crystal  space group  functional  E-modulus [GPa]
KHg$_{3}$  P6$_{3}$/mmc  ML-r2SCAN+rVV10  16.8
Ga$_{4}$Te$_{3}$Se$_{2}$S  P$\bar{4}$2$_{1}$m  ML-r2SCAN+rVV10  51
C$_{26}$H$_{32}$F$_{2}$S$_{2}$  P$\bar{1}$  ML-r2SCAN  12.0
Al$_{9}$Tl$_{2}$Ge$_{3}$Bi$_{8}$  Pmc2$_{1}$  ML-r2SCAN  43.8
Ni$_{2}$AgBO$_{5}$  P2$_{1}$/m  ML-r2SCAN+U  140
SmY2Rh2  P63/mmc  ML-r2SCAN  64
Ti$_{2}$AuPd$_{3}$  P6$_{3}$/mmc  ML-r2SCAN  151
Y$_{2}$W$_{2}$O$_{7}$  I4$_{1}$/a  ML-r2SCAN+U  239
ZrPd$_{2}$Zn$_{3}$  P6/mmm  ML-r2SCAN  153
Zr8W  P-31m  ML-r2SCAN+rVV10  95
Cs$_{7}$Na$_{2}$CuTe  P3m1  ML-r2SCAN  9.8
PdCSe$_{4}$  P2/m  ML-r2SCAN+rVV10  42.7
Fe$_{5}$Ge$_{2}$B  I4/mcm  ML-r2SCAN  181
Sc6Bi5S  C2/m  ML-r2SCAN+rVV10  102
ScNi$_{2}$InO$_{7}$  Imma  ML-r2SCAN+U  287
TiSeO  P21/m  ML-r2SCAN+D4  59